Calculated results with some random noise added

crystal & space group & case & method & remark & result \\
\hline
ZnS & F-43m & P_i diffusion, zinc-blende, 1- charge state & approximate r2SCAN & - & barrier to long-range migration in three dimensions 0.72 eV \\
ZnTe & - & migration of the Sc_Zn–V_Zn pair, 1- charge state & approximate HSE06 & - & barrier to long-range migration in three dimensions 1.3 eV \\
C & Fd-3m & Mo_i diffusion, diamond-cubic, neutral charge state & approximate r2SCAN & At the highest saddle the closed shell isn't the lowest electronic state & barrier to long-range migration in three dimensions 4.28 eV \\
BAs & F-43m & S_i diffusion, zinc-blende, neutral charge state & approximate r2SCAN & - & barrier to long-range migration in three dimensions 1.02 eV \\
Sc2O3 & Ia-3 & H_i diffusion, bixbyite, 1+ charge state & approximate HSE06 & - & barrier to long-range migration in three dimensions 0.67 eV \\
HfSiO4 & I41/amd & B_i diffusion, zircon-type, 3+ charge state & approximate r2SCAN & - & Em along [0 0 1] 0.41 eV \\
MgO & - & B_i diffusion, 3+ charge state & approximate r2SCAN & - & barrier to long-range migration in three dimensions 2.96 eV \\
TiO2 & P42/mnm & Li_i diffusion, rutile, 1+ charge state & approximate r2SCAN & The lowest form's or the saddle's largest moves, in the smaller cell and then in HSE06, add up to over 0.8 Å, so HSE06's value is less sure & Em along [0 0 1] 0.04 eV \\
CaF2 & Fm-3m & O_i diffusion, fluorite-type, neutral charge state & approximate HSE06 & - & barrier to long-range migration in three dimensions 0.95 eV \\